Approximate values from a learned model for real and hypothetical materials

[ML-DFT (r2SCAN)] Fe3Rh2 (I4/mmm), Fe–Rh antisite pair, charge: 0: E_f (close antisite pair) = 0.23 eV
[ML-r2SCAN+U] O2SbV (C2/m), Sb–V antisite pair, charge: 0: E_f (close antisite pair) = 2.04 eV